- AgMg6Sb (Fmmm): ML-r²SCAN interband ε2 (3 eV) 9.0
- Y3Sc3Fe4Pd2Au2 (F-43m): ML-r²SCAN interband ε2 (3 eV) 9.9
- CoPd2 (I4/mcm): ML-r²SCAN interband ε2 (3 eV) 12.2
- LaRh4Sn (F-43m): ML-r²SCAN interband ε2 (3 eV) 13.4